Estimates, from a fitted model

# ML-estimated highest Γ-point phonon frequency [cm^-1]; ML-estimated melting point [K]; ML-estimated Debye characteristic temperature [kelvins]; ML-estimated bulk modulus [GPa]; ML-estimated thermal conductivity [W/(m K)]
RbNa0.3Ag0.7F3 (I4/mcm), 530 786 223 34.4 1.2
SmCu0.53Pt0.47Si (P63/mmc), 330 1687 289 108 10
Ga2NiTe4, 250 984 186 33.9 2.4
CaNi2MoO6 (Fm-3m), 810 1757 481 142 3.4
Ba2NiO6Sb, 710 1849 365 123 2.7
Eu0.9306Ba0.0094Fe4Sb12.08 (Im-3), 250 1156 282 87 1.8
Si3Ag2C2N6, 1800 1005 345 52 2.9
MnV2S6, 400 1160 313 47.2 5.4
KLiMoO4 (lithium potassium molybdate), 930 1036 288 27.0 2.0
Zn0.8Ti0.2, 270 1168 344 100 26
LiAuO2, 600 1124 305 88 6.0
Cd0.04Hg0.96Se, 170 1000 148 54 1.0
WIn5, 200 904 182 67 10
Tm2Cr2O7, 730 2067 492 190 3.3
Na3Bi0.95As0.05, 180 990 201 21.1 1.3
CdWB2O7, 1400 1251 388 88 3.1